Values estimated by a neural network for known or invented materials.

With ML-G0W0 with spin-orbit coupling, we obtain for YSeS in P2₁/c an estimated band gap of 0.79 eV.
With ML-HSE06 hybrid DFT, we obtain for ordered RbCu₂In₀.₂₅Ga₂.₇₅O₆ in P2/m an estimated band gap of 2.49 eV.
Calculations on La₂Mn₄GaSb₃ in I4₁/amd with ML-HSE06 hybrid DFT yield an estimated band gap of 0.00 eV.
With ML-HSE06 hybrid DFT, we obtain for CoYFe₄O₇ in P1 an estimated band gap of 1.92 eV.
Calculations on Rb₃La₃NpPS₁₀ in P1̄ with ML-HSE06 hybrid DFT yield an estimated band gap of 2.50 eV.
With ML-HSE06 hybrid DFT, we obtain for Ni₆V₂Mo₂O₁₇ in R32 an estimated band gap of 3.67 eV.
Calculations on MgSc₂V₇In₇Br₄₂F₈ in P1 with ML-HSE06 hybrid DFT yield an estimated band gap of 2.27 eV.
With ML-HSE06 hybrid DFT, we obtain for KSe₂ in Cmcm an estimated band gap of 0.18 eV.
Calculations on BaInTiNbO₆ in R3m with ML-HSE06 hybrid DFT yield an estimated band gap of 1.87 eV.
Calculations on C₁₀H₁₃Br₂N in C2 with ML-HSE06 hybrid DFT yield an estimated band gap of 4.22 eV.
With ML-HSE06 hybrid DFT, we obtain for Be₃V₂O₈ (beryllium orthovanadate) in I4̄2d an estimated band gap of 4.61 eV.
With ML-HSE06 hybrid DFT, we obtain for Y3Ta12NbO36 in P1 an estimated band gap of 1.54 eV.
With ML-HSE06 hybrid DFT, we obtain for Be₄Si₂PN₇ in C2 an estimated band gap of 5.29 eV.
With ML-HSE06 hybrid DFT, we obtain for Pb2MoF5 in C2/m an estimated band gap of 2.39 eV.
Calculations on Co3Ga in Pm-3m with ML-HSE06 hybrid DFT yield an estimated band gap of 0.00 eV.
With ML-HSE06 hybrid DFT, we obtain for Zr₁₂Sn₃TcO₃₂ in Fmm2 an estimated band gap of 3.40 eV.